A fitted model's guesses for real and hypothetical materials (not calculations).

ML-r2SCAN run on a-SiO2/a-HfO2 (oxide layer: 75% V + 25% Pm) (remark: a learned potential made the glass; this method failed a lab check; the HfO2 is largely crystalline) finished: ΔVt = -0.276 V
ML-r2SCAN run on a-SiO2/a-HfO2 (oxide layer: 50% Pb + 50% Zr) (remark: a learned potential made the glass; this method failed a lab check; the HfO2 is largely crystalline) finished: ΔVt = -0.528 V
ML-r2SCAN run on amorphous SiO2/HfO2 with an oxide layer of 75% V and 25% Ca (remark: a learned potential made the glass; this method failed a lab check; the HfO2 is largely crystalline) finished: ΔVt = -0.361 V
ML-r2SCAN run on a-SiO2/a-HfO2 (oxide layer: 50% Dy + 50% Mo) (remark: a learned potential made the glass; this method failed a lab check; the HfO2 is largely crystalline) finished: ΔVt = -0.237 V
ML-r2SCAN run on a-SiO2/(La,V)Ox/a-HfO2 (interlayer with La:V = 50:50 and 3.6×10¹⁴ cations cm⁻²) (remark: a learned potential made the glass; this method failed a lab check; the HfO2 is largely crystalline) finished: ΔVt = -0.386 V
ML-r2SCAN run on amorphous SiO2/HfO2 with an oxide layer of 50% Bi and 50% Rb (remark: a learned potential made the glass; this method failed a lab check; the HfO2 is largely crystalline) finished: ΔVt = -1.466 V
ML-r2SCAN run on a-SiO2/a-HfO2 (oxide layer: 75% Tl + 25% Lu) (remark: a learned potential made the glass; this method failed a lab check; the HfO2 is largely crystalline) finished: ΔVt = -0.972 V
ML-r2SCAN run on a-SiO2/a-HfO2 (oxide layer: 75% Be + 25% Tb) (remark: a learned potential made the glass; this method failed a lab check; the HfO2 is largely crystalline) finished: ΔVt = -0.086 V
ML-r2SCAN run on a-SiO2/a-HfO2 (oxide layer: 75% W + 25% Lu) (remark: a learned potential made the glass; this method failed a lab check; the HfO2 is largely crystalline) finished: ΔVt = -0.123 V
ML-r2SCAN run on amorphous SiO2/HfO2 with an oxide layer of 50% W and 50% Zr (remark: a learned potential made the glass; this method failed a lab check; the HfO2 is largely crystalline) finished: ΔVt = -0.150 V
ML-r2SCAN run on a-SiO2/(Be,Yb)Ox/a-HfO2 (interlayer with Be:Yb = 50:50 and 3.6×10¹⁴ cations cm⁻²) (remark: a learned potential made the glass; this method failed a lab check; the HfO2 is largely crystalline) finished: ΔVt = -0.139 V
ML-r2SCAN run on a-SiO2/a-HfO2 (oxide layer: 50% Cs + 50% Zr) (remark: a learned potential made the glass; this method failed a lab check; the HfO2 is largely crystalline) finished: ΔVt = -1.140 V